Estimated by a model fitted to DFT

We ran estimated HSE06 on the Ba_In-K_In complex in bixbyite In2O3 and found that its binding energy (positive if they attract) (Ba_In(-1) + K_In(-1) → Ba_In–K_In(-2)) is 0.28 eV. When the V_Sn defect with interstitial C as its nearest neighbour in rutile SnO2 is calculated with surrogate HSE06, the association energy for v_Sn(0) + C_i(+2) → v_Sn–C_i(+2) is 5.74 eV. We ran ML-estimated HSE06 on a Hf_La substitution next to Li on the La site in hexagonal La2O3 (remark: shallow levels aren't counted) and found that its ε(+2/+1) above the valence band maximum is 0.4 eV. When the B_Sn-V_O pair in alpha-SnO [P4/nmm] is calculated with surrogate HSE06, the binding energy of the neutral pair is 0.54 eV. We ran ML-HSE06 on Nb on B's site next to Y on B's site in h-BN [P63/mmc] and found that its binding energy in the neutral charge state is 0.87 eV. We ran ML-estimated HSE06 on a nearest-neighbor pair of substitutional Ta on the In sublattice and substitutional P on the As sublattice in CuAu-I ordered InGaAs2 [P-4m2] (an ordered alloy) (remark: shallow levels aren't counted) and found that its location of ε(+1/0) above the valence band edge is 0.53 eV. We ran ML-estimated HSE06 on Cl substituting for O with the O monovacancy as its nearest neighbour in quartz-type GeO2 and found that its binding energy with pair and constituents neutral is 0.54 eV. We ran ML-estimated HSE06 on Fe(i)^+1 in rhombohedral LiTaO3 and found that its kinetic barrier to long-range diffusion is 1.55 eV. When Co on interstitial sites in charge state 0 in InGaZnO4 (ordered crystalline) is calculated with ML-r2SCAN, the activation energy for migration is 0.42 eV. When Si_i carrying total charge 0 in zinc-blende ZnTe is calculated with estimated r2SCAN, the activation energy for migration is 0.49 eV. We ran ML-predicted HSE06 on F on P's site next to interstitial H in cubic InP [F-43m] and found that its binding energy (positive if they attract) (Fermi level at the valence band's top) is 0.13 eV. We ran ML-estimated HSE06 on a complex of interstitial Co and Cl substituting for O at nearest-neighbour separation in rock-salt MgO (remark: shallow levels aren't counted) and found that its thermodynamic +1/0 level above the valence band is 5.45 eV. We ran ML-predicted HSE06 on Si on N's site next to interstitial K in wurtzite AlN [P63mc] and found that its pair binding energy (Si_N(-1) + K_i(+1) → Si_N–K_i(0)) is 0.98 eV. When Sb_B + V_B complex in charge state +1 in BAs (zinc-blende) is calculated with estimated r2SCAN, the kinetic barrier to long-range diffusion is 4.33 eV. We ran ML-estimated HSE06 on Pt on C's site next to interstitial C in 4H-SiC (remark: shallow levels aren't counted) and found that its location of ε(-1/-2) above the valence band edge is 2.83 eV. When diffusing Si interstitials in charge state -2 in ZrO2 (tetragonal) is calculated with estimated HSE06, the migration barrier is 1.34 eV.